crystal & space group & theory & ρ(300 K) [micro-ohm cm] \\
\hline
BaRh2P2 & P21/c & ML-PBEsol & 85 \\
AgSb$_2$Sr$_2$ & C2/m & ML-r2SCAN & 97 \\
Co$_8$CuIn$_{10}$La$_2$Mn$_2$ & P$\bar{4}$ & ML-PBEsol & 96 \\
B$_{40}$Mg$_3$Sc$_{21}$Si$_7$Sn & Amm2 & ML-r2SCAN & 22.9 \\
Al$_{13}$Sr & Fm$\bar{3}$c & ML-r2SCAN & 20.5 \\
Au$_6$La$_5$Y & Immm & ML-r2SCAN & 51 \\
BNZr$_4$ & P2/m & ML-PBEsol & 41.5 \\
CHf$_2$In & P6$_3$/mmc & ML-PBEsol & 11.7 \\
Au$_7$Ca$_8$CuSi$_8$ & P6$_3$/mmc & ML-r2SCAN & 41.5 \\
Ni$_3$PtSi$_8$ & Pm$\bar{3}$m & ML-r2SCAN & 12.1 \\
PtIr2 & Fm-3m & ML-PBEsol + spin-orbit coupling & 8.5 \\
La6Co13Sb & I4/mcm & ML-r2SCAN & 144 \\